Machine-learning estimates, not calculations

Crystal & Symmetry & System & Method & Remark & Result \\
\hline
monoclinic indium gallium zinc oxide (InGaZnO$_{4}$) & P2/m, #10 & indium-site strontium adjacent to zinc-site zirconium, chemically ordered alloy & ML-estimated HSE & - & pairing energy (energy cost of separating the pair) for neutral defects 3.2 eV \\
zinc-blende SiGe & F-43m & C on Si's site next to Ga on Ge's site, an ordered alloy & ML-HSE & - & pairing energy (energy cost of separating the pair) for E$_{F}$ at the CBM 0.24 eV \\
corundum (aluminum(III) oxide) & - & aluminum-site silicon adjacent to a nitrogen interstitial & surrogate HSE & shallow levels aren't counted & (0/2-) transition level above the valence band 6.93 eV \\
diamond-cubic carbon & Fd-3m, #227 & arsenic interstitial migration, charge state -1 & ML-predicted r²SCAN & - & migration barrier 4.01 eV \\